Values estimated by a neural network for known or invented materials (not calculations)

ML-r2SCAN with HSE06's shift gives amorphous 51.5Nb2O5-25.8SiO2-22.7TiO2 (mol%) (remark: a learned potential made the glass; this method failed a lab check) an estimated optical band gap Eg from the Tauc plot of 4.22 eV.
ML-r2SCAN with HSE06's shift gives amorphous La0.48Hf0.43Si0.09O1.438N0.215 (remark: a learned potential made the glass; this method failed a lab check) an estimated optical band gap Eg from the Tauc plot of 4.15 eV.
ML-r2SCAN with HSE06's shift predicts that amorphous Lu0.56Hf0.36Si0.08O0.688N0.688 (remark: a learned potential made the glass; this method failed a lab check) has an estimated optical band gap Eg from the Tauc plot of 3.36 eV.
ML-r2SCAN with HSE06's shift gives amorphous Ge28Sb24W16Se32 (remark: a learned potential made the glass; this method failed a lab check) an estimated optical band gap Eg from the Tauc plot of 0.87 eV.
ML-r2SCAN with HSE06's shift gives amorphous Zr46Sb18Se36 (remark: a learned potential made the glass; this method failed a lab check) an estimated optical band gap Eg from the Tauc plot of 2.01 eV.
ML-r2SCAN with HSE06's shift predicts that amorphous Y0.79Ca0.21O1.085N0.207 (remark: a learned potential made the glass; this method failed a lab check) has an estimated optical band gap Eg from the Tauc plot of 3.39 eV.
ML-r2SCAN with HSE06's shift predicts that amorphous 43Al2O3-18.4B2O3-14K2O-24.6GeO2 (mol%) (remark: a learned potential made the glass; this method failed a lab check) has an estimated optical band gap Eg from the Tauc plot of 5.28 eV.
ML-r2SCAN with HSE06's shift predicts that amorphous Ge5Sb37Se58 (remark: a learned potential made the glass; this method failed a lab check) has an estimated optical band gap Eg from the Tauc plot of 1.32 eV.
ML-r2SCAN with HSE06's shift predicts that amorphous As10Sb10Te80 (remark: a learned potential made the glass; this method failed a lab check) has an estimated optical band gap Eg from the Tauc plot of 0.50 eV.
ML-r2SCAN with HSE06's shift gives amorphous 74.7SiO2-14.9Al2O3-10.3TiO2 (mol%) (remark: a learned potential made the glass; this method failed a lab check) an estimated optical band gap Eg from the Tauc plot of 4.60 eV.
ML-r2SCAN with HSE06's shift predicts that amorphous 62.6Ta2O5·37.4WO3 (remark: a learned potential made the glass; this method failed a lab check) has an estimated optical band gap Eg from the Tauc plot of 4.23 eV.
ML-r2SCAN with HSE06's shift predicts that amorphous Pb0.65Bi0.35O0.251N0.616 (remark: a learned potential made the glass; this method failed a lab check) has an estimated optical band gap Eg from the Tauc plot of 1.92 eV.